| crystal | symmetry | system | theory | electron work function [eV] |
|---|---|---|---|---|
| Al6Sc2C | Fm-3m, #225 | (211) surface | ML-r2SCAN | 4.0 |
| MnPSe4 | C2/m | (001) surface | ML-r2SCAN+rVV10 | 5.5 |